A fitted model's guesses for materials that may not exist (not simulated directly)

With ML-r2SCAN, we obtain for pyrochlore Tm2Sn2O7 (remark: 4f levels left out) a gap slope with pressure of 36 meV/GPa.